Surrogate-model predictions for known or invented materials:

Within ML-r²SCAN, monoclinic TiPt2Cu2 (space group C2/m) is found to have a lowest principal unscreened plasma frequency of 4.04 eV.
monoclinic Y2Zr2Sn3 (space group C2/m) was studied in ML-r²SCAN, where its lowest principal unscreened plasma frequency equals 1.92 eV.
Within ML-r²SCAN, Fe7Ir14Ru2Rh3W7 (space group R3m) is found to have a lowest principal unscreened plasma frequency of 2.36 eV.
Within ML-r²SCAN, monoclinic Zr3NbBi (space group C2/m) is found to have a lowest principal unscreened plasma frequency of 2.05 eV.
Fe2PtAl (space group P4/mmm) was studied in ML-r²SCAN, where its lowest principal unscreened plasma frequency equals 4.66 eV.
Within ML-r²SCAN, orthorhombic PuIn6Pd10 (space group Pnma) is found to have a lowest principal unscreened plasma frequency of 2.49 eV.
Within ML-r²SCAN, ScTa4Nb5 (space group P4/mmm) is found to have a lowest principal unscreened plasma frequency of 3.51 eV.
TaFe2Pt (space group I-4m2) was studied in ML-r²SCAN, where its lowest principal unscreened plasma frequency equals 4.07 eV.
monoclinic BiRuF (space group P21/m) was studied in ML-r²SCAN, where its lowest principal unscreened plasma frequency equals 0.78 eV.
Within ML-r²SCAN, tetragonal ZrYSn (space group P4/mmm) is found to have a lowest principal unscreened plasma frequency of 2.16 eV.
Ge4PdRu4Rh3 (space group P4/nmm) was studied in ML-r²SCAN, where its lowest principal unscreened plasma frequency equals 2.56 eV.
Within ML-r²SCAN, Sc3Zr2Zn3 (space group Immm) is found to have a lowest principal unscreened plasma frequency of 2.31 eV.
ThOs2As2 (space group I4/mmm) was studied in ML-r²SCAN, where its lowest principal unscreened plasma frequency equals 3.53 eV.
Within ML-r²SCAN, monoclinic Ca9Sc2Co6Cu6 (space group C2/m) is found to have a lowest principal unscreened plasma frequency of 1.63 eV.
Within ML-r²SCAN, orthorhombic YMg2Tl2 (space group Cmc21) is found to have a lowest principal unscreened plasma frequency of 2.43 eV.
Within ML-r²SCAN, CaAuCd (space group P-62m) is found to have a lowest principal unscreened plasma frequency of 4.31 eV.